These calculated values have been blurred a little, so none is exact

Calculations on hydrogen migration by the interstitial mechanism in BN (space group F-43m) (zinc-blende, charge +1) with approximate r2SCAN yield a kinetic barrier to long-range diffusion (in all three dimensions) of 0.55 eV.